Properties predicted by machine learning for known or invented materials (not first-principles results)

[ML-r2SCAN] GeIn2Te (Pna2_1): compression modulus = 41.4 GPa
[ML-r2SCAN] O8Ru2Ta13 (P-3m1): compression modulus = 245 GPa
[ML-r²SCAN+rVV10] Cl2Se3 (P2_1/c): compression modulus = 13.0 GPa
[ML-r2SCAN] Ce2O10PbY2Zn (P2): compression modulus = 145 GPa